Task: estimate the ML-DFT (r2SCAN) result for RbAgSe (P4/nmm).
Answer: electronic permittivity by r2SCAN 5.46

Q: What does ML-DFT (r2SCAN) give for Ac7ScGa2W7N24 (No. 46)?
A: The electronic permittivity by r2SCAN is 8.2.